Fm-3m Au(111) on P-1 In4Sn3O12(001) by ML-r2SCAN+rVV10 with HSE06 band edges (remark: this method failed a lab check) → n-type Schottky barrier 0.15 eV
Ir2Fe5 (0 0 1) (I4/mmm, tetragonal) by ML-r²SCAN → surface energy per unit area 2.51 J/m²
Sr6(LaP4O16)(PO4) (I-4c2) by ML-r²SCAN → bulk modulus K 85 GPa
La6PtTe2 (P-62m), (11-21) surface by ML-r2SCAN+rVV10 → surface energy per unit area 0.91 J/m²
HfNi2Ga on O-terminated diamond(111) by ML-r2SCAN with HSE06 band edges (remark: this method failed a lab check) → n-type Schottky barrier 3.81 eV
LiCo2Ge2 (I-42m), (101) surface by ML-RPBE → RPBE-calculated adsorption energy E_ads for CH3 0.52 eV
In0.3125Al0.25Ga0.4375As0.25P0.75/Al0.125Ga0.875P on GaAs0.9375Sb0.0625(001) by ML-HSE06+SOC (remark: this method failed a lab check) → CBM of Al0.125Ga0.875P relative to In0.3125Al0.25Ga0.4375As0.25P0.75 -0.31 eV
BaOsB (P4/nmm), (001) surface by ML-r2SCAN+rVV10 → vacuum work function 2.90 eV